These calculated values have been blurred a little, so none is exact

Task: estimate the approximate HSE06 result for the 1NN complex of Ta occupying one Hf site with substitutional La on the Hf site in HfO2 (Pca21).
Answer: transition level below conduction band (0/-1) 1.48 eV

Q: What does approximate HSE06 give for a complex of Cd at a Ga site and a P vacancy in zinc-blende GaP (F-43m) (remark: v_P(-3) can rearrange into a lower defect; v_P can rearrange into a lower defect; a lower state of v_P(-3) may be missing)?
A: The binding energy (positive if they attract) (Fermi level at the conduction band's bottom) is -0.13 eV.

Task: estimate the approximate HSE06 result for a nearest-neighbor pair of Be on the Ga site and B at a Ga site in wurtzite GaN (P63mc).
Answer: location of ε(0/-1) above the valence band edge 1.07 eV

Q: What does approximate HSE06 give for the 1NN complex of a single Ta atom replacing Hf with one Mg atom in place of a host Hf atom in HfZrO4 (Pc) (an ordered alloy) (remark: the host may rearrange around Mg_Hf–Ta_Hf(+2); the host may rearrange around Mg_Hf(+1); a lower state of Mg_Hf(+1) may be missing)?
A: The binding energy (positive if they attract) (Mg_Hf(+1) + Ta_Hf(+1) → Mg_Hf–Ta_Hf(+2)) is -0.35 eV.

Task: estimate the approximate HSE06 result for N on the O site in rutile GeO2 (P42/mnm) (remark: N_O(+5) can rearrange into a lower defect; N_O(+5) may not be converged; the host may rearrange around N_O(+4); the host may rearrange around N_O(+5)).
Answer: transition level below conduction band (+5/+4) 3.58 eV

Q: What does approximate r2SCAN give for diffusing In interstitials in charge state +1 in Al2O3 (θ-phase)?
A: The energy barrier for diffusion (excluding formation) (along [0 1 0]) is 1.11 eV.

Task: estimate the approximate HSE06 result for Fe on Ga's site next to In on Ga's site in β-Ga2O3.
Answer: thermodynamic charge transition level (+1/0) from the valence band 0.92 eV

Task: estimate the approximate HSE06 result for As on Ge's site next to P on Ge's site in diamond-cubic Ge (Fd-3m).
Answer: neutral binding energy -0.15 eV